Machine-learning estimates, not calculations

- P21/m MoTe2(001) on Fm-3m Mg2Sn(111): ML-r2SCAN+rVV10 (remark: this method failed a lab check: work of separation) work of separation 0.6 J/m²
- Pt2Si(101) [I4/mmm]/AgAlSe2(110) [I-42d] interface: ML-r2SCAN+rVV10 (remark: this method failed a lab check: work of separation) work of separation 1.3 J/m²
- Ta3N5(110) [Cmcm]/ZnGeP2(100) [I-42d] interface: ML-r2SCAN+rVV10 work of separation 1.1 J/m²
- Cmc21 WP2(021) on P63/mmc Zr(10-10): ML-r2SCAN+rVV10 work of separation 5 J/m²
- Fd-3m NdMg2(100) on Pnma NiSi(111): ML-r2SCAN+rVV10 work of separation 3.1 J/m²
- Nb(110) [Im-3m]/K2SO4(001) [Pnma] interface: ML-r2SCAN+rVV10 (remark: this method failed a lab check: work of separation) work of separation 0.5 J/m²
- Pbam Y4C5(100) on P63/mmc Ru(10-11): ML-r2SCAN+rVV10 work of separation 2.4 J/m²
- Ga(111) [Cmce]/RhF3(10-14) [R-3c] interface: ML-r2SCAN+rVV10 (remark: this method failed a lab check: work of separation) work of separation 2.9 J/m²
- Sr(111)/TiAl-terminated antiperovskite-type Ti3AlN(001): ML-r2SCAN+rVV10 (remark: this method has passed no lab check, and failed one on pairs that react) work of separation 1.4 J/m²
- SrPd2(100) [Fd-3m]/ScS(100) [Fm-3m] interface: ML-r2SCAN+rVV10 work of separation 1.5 J/m²
- Zr(0001) [P63/mmc]/Ag(100) [Fm-3m] interface: ML-r2SCAN+rVV10 work of separation 3 J/m²
- SrTiO3(110) [Pm-3m]/BaTiO3(100) [P4mm] interface: ML-r2SCAN+rVV10 work of separation 1.5 J/m²
- Cd(0001) on LaScO3(010) (orthorhombic perovskite structure): ML-r2SCAN+rVV10 (remark: this method failed a lab check: a work of adhesion's change between two substrates) work of separation 1.1 J/m²
- Pd3Sn(100) [Pm-3m]/PaAs(100) [Fm-3m] interface: ML-r2SCAN+rVV10 work of separation 3.4 J/m²
- I4/m Hf5Te4(100) on Im-3m V(110): ML-r2SCAN+rVV10 work of separation 2.1 J/m²
- Re(0001)/monoclinic tungsten trioxide-type WO3(−101): ML-r2SCAN+rVV10 (remark: this method failed a lab check: a work of adhesion's change between two substrates) work of separation 1 J/m²